ML-r²SCAN predicts that YCu<sub>2</sub>Ga<sub>2</sub> (P2<sub>1</sub>, No. 4) has a lowest plasmon of 14.0 eV.

ML-r²SCAN gives Y<sub>4</sub>Mg<sub>7</sub>Co<sub>3</sub>Ge<sub>9</sub> (I4mm, No. 107) a lowest plasmon of 15.6 eV.

ML-r²SCAN gives ErCo2B2 (erbium cobalt boride) (P1) a lowest plasmon of 17.0 eV.

ML-r²SCAN gives Co5Ru3Al2 (P4/mmm) a lowest plasmon of 19.8 eV.